Estimates, from a fitted model

# ML-estimated thermal conductivity [W/(m K)]; ML-estimated modulus of compression [GPa]; ML-estimated thermal expansion coefficient [10⁻⁶/K]; ML-estimated shear modulus [GPa]; ML-estimated volume per atom [Å³]
CuCr0.9Sn1.1S4 = 1.26 77 11 34 18.99
MgAs = 2.34 54 13 31 21.7
Mg0.58Mn0.42Te = 2.04 36.3 7.3 15 30.3
Ta2NiSe6 = 4.27 45.1 14 23 21.3
NiO2W = 20.0 216 9 90 10.56
Na(CoO)2 = 7.6 85 19 38 11.58
Cs2ZrWO6 = 2.37 103 10 56 16.16
GaBFe2 = 12.0 191 12 80 10.54
Na3ZnSnP3 = 1.57 35.9 23 19 22.8
NbH4C3N2F6 = 1.99 12.8 29 8 11.45
Sn3Bi2Se6 (R-3m) = 0.63 44.4 17 21 27.7
LaPdAs = 2.19 89 14 40 22.1
CeSb2Pd (P4/nmm) = 9.6 77 15 35 24.5
FeVSe = 6.4 92 14 52 14.57
Y2SnS5 = 1.50 81 13 37 20.6
Co0.29CuSn1.71S4 = 1.17 65 12 28 20.4
Ba0.8Na0.2Os2Ge2 = 2.54 108 10 48 20.2
Sr5ZnSe6 (C2/m) = 1.62 47.8 16 26 28.6
AgRhSe2 (Fm-3m, cubic) = 1.27 82 12 23 19.55
Hg(GaTe2)2 = 1.26 32.2 10 18 31.0
Sr2ZnTe3 (Pnma, orthorhombic) = 1.02 35.4 17 20 32.8
Na7SbSe5 = 0.75 24.0 30 12 25.6
Mg2Ge0.36Si0.64 = 3.99 54 14 47 21.4
Er2Tl2CdSb2Se8 = 0.462 40.0 14 20 27.2
PrBiS2O = 1.80 68 14 32 22.3
Ag3NbS3.93Se0.07 = 0.91 26.2 15 12 25.0
MgCaAg = 62 40.7 22 17 25.2
Mg2Ge0.97Si0.03 = 5.2 54 15 47 21.7
KNb0.73I0.27O3 = 1.15 62 20 32 15.30
Na2S3Cr3O16 = 3.51 49.8 15 35 11.97
La3MnGa5 = 4.00 69 14 38 22.9
Mn2Fe5IrF18 = 2.44 87 11 32 12.53